## Rb6HCl5 (C2/m)
ML-DFT-HSE06 results
estimated E_g: 5.01 eV

## C6H5Br2LaO (P21/c)
ML-DFT-HSE06 results
estimated E_g: 4.39 eV